Surrogate-model predictions for possibly hypothetical materials.

When cubic TiC(100) on top of tetragonal CdGeAs2(100) is calculated with ML-r2SCAN+rVV10 with HSE06 band edges (remark: this method failed a lab check), the Schottky barrier Φ_n is 0.16 eV.
We ran ML-r2SCAN+U on tantalum molybdenum oxide (TaMoO5) (C2/c) and found that its electron effective mass is 0.88 mₑ.
We ran ML-r2SCAN with HSE06 band edges on the Ta2AlC/BP(001) interface (remark: this method failed a lab check) and found that its Schottky barrier Φ_n is 0.90 eV.
We ran ML-r2SCAN+rVV10 on Cs2I6Si (Fm-3m) and found that its shear modulus G is 6.8 GPa.
When the aluminum–germanium anti-site defect pair in yttrium aluminum germanide (YAl2Ge2) (P-3m1) (charge: 0) is calculated with ML-r2SCAN, the ΔE for site exchange of a nearby atom pair is 1.61 eV.
We ran ML-r2SCAN+rVV10 on amorphous aluminum titanium hafnium zirconium oxide (Ti/(Al+Ti+Hf+Zr) = 0.28, Hf/(Al+Ti+Hf+Zr) = 0.15, Zr/(Al+Ti+Hf+Zr) = 0.03) (remark: a learned potential made the glass) and found that its gravimetric density is 4.68 g cm⁻³.
We ran ML-r2SCAN and HSE06 on CuGd2Ge3O12Si (P-1) and found that its electronic dielectric constant is 3.27.
When Si on Ti's site in CaTiSiO5 (C2/c) is calculated with ML-DD-RSH-CAM (remark: further charges may be stable), the donor level (+/0) above E_v is 2.16 eV.